# Learned estimates of DFT results (not calculations)

compound & symmetry & system & method & remark & result \\
\hline
SrHCl & P4/nmm & (103) surface plane, from the bulk band edges & ML-r2SCAN & - & valence band maximum below the vacuum level 5.4 eV \\
In2SnO5 & Cmcm & N on O's site & ML-HSE06 & further charges may be stable & E(0/+) - E$_{VBM}$ 0.8 eV \\
Pt3Pb on BP(001) & - & - & ML-r2SCAN & - & interfacial energy 0.0 J/m2 \\
CaC & Pnma & - & ML-r²SCAN, quasi-harmonic to first order & - & mean linear thermal expansion coefficient at 300 K from r2SCAN 12 10⁻⁶/K \\
Cs$_3$Rb$_{21}$Bi$_8$ & Pmm2 & - & ML-r²SCAN and r²SCAN+rVV10 & - & static dielectric constant 12 \\
interface of β-(Al$_x$Ga$_{1-x}$)$_2$O$_3$ (x = 0.25) with β-Al$_x$In$_{1-x}$GaO$_3$ (x = 0.5), strained to β-Ga$_2$O$_3$ ($\bar{2}$01) & - & - & an ML model of a dielectric-dependent hybrid with spin–orbit coupling & this method failed a lab check & conduction band discontinuity ΔE$_c$ (positive if higher in β-Al$_{0.5}$In$_{0.5}$GaO$_3$) -0.2 eV \\
RaHgFe & P6$_3$mc & Hg_Fe–Fe_Hg double antisite, charge: 0 & ML-r2SCAN & - & antisite pair formation energy (nearby sites) 0.2 eV \\
Au$_4$FeGe$_3$ & Pmmm & (100) surface plane & an ML model of the study of adsorption in HSE06+D4 (starting from r²SCAN's structures) & - & HSE06+D4 adsorption energy of hydrogen -0.1 eV \\
amorphous Y$_{0.89}$Mg$_{0.11}$O$_{0.58}$N$_{0.58}$ & - & - & ML-r²SCAN+rVV10 & a learned potential made the glass & mass density ρ$_m$ 4.9 g/cc \\
BaIn$_2$SiN$_4$ & I$\bar{4}$2m & - & ML-r2SCAN & - & electron band mass 0.23 m₀ \\
Ti2Au2C & P-3m1 & - & ML-r2SCAN & - & estimated E$_{gap}$ 0.0 eV \\
amorphous Hf$_{0.78}$Al$_{0.22}$O$_{1.24}$N$_{0.43}$ & - & - & ML-r²SCAN+rVV10 & a learned potential made the glass & mass density ρ$_m$ 8.7 g/cc \\
amorphous Ge$_{19}$Si$_{12}$As$_{22}$Se$_{47}$ (at.%) & - & - & an ML model of a learned potential & - & ρ$_{mass}$ 4.0 g/cc \\
Y$_3$RhO$_6$ & P2$_1$/c & (001) surface plane & ML-r²SCAN+rVV10 & - & valence band maximum below the vacuum level 4.3 eV \\
CdPbO$_3$ & R$\bar{3}$ & - & ML-HSE06 & - & estimated E$_{gap}$ 1.2 eV \\
1T′-ReAs$_2$ bilayer & - & - & ML-r²SCAN+rVV10 & this method failed a lab check & interlayer separation energy 0.44 J/m2 \\
Cs$_9$Na$_6$Zn$_5$Cl$_{25}$ & I4/mcm & - & ML-r²SCAN+rVV10 & - & electron band mass 0.5 m₀ \\
BeIn2GeO6 & C2 & neutral O vacancy, O-rich & ML-r2SCAN & - & defect formation energy 4.0 eV \\
orthorhombic PbSiS₃ & Pnma & at 300 K & ML-r²SCAN+rVV10 & - & isotopically pure κ$_{ph}$ 1.4 W/(m K) \\
C12H14AgN7O3 & C2/c & - & ML-r²SCAN+rVV10 & - & formation energy -0.1 eV/atom \\
TlSiI & Pnna & Si_Tl–Tl_Si double antisite, charge: 0 & ML-r2SCAN & - & antisite pair formation energy (nearby sites) 2.6 eV \\
amorphous (SnO$_2$)$_{0.773}$(In$_2$O$_3$)$_{0.19}$(B$_2$O$_3$)$_{0.037}$ & - & - & ML-r2SCAN & a learned potential made the glass & total dielectric constant (electronic + ionic) 15 \\
FeGaPo$_2$ & P2/c & - & ML-r2SCAN & - & static dielectric constant 17 \\
Cr(110) on Zr-terminated SrZrO$_3$(010) & - & - & ML-r²SCAN+rVV10 with HSE06 band edges & - & Schottky barrier Φ$_n$ 1.4 eV \\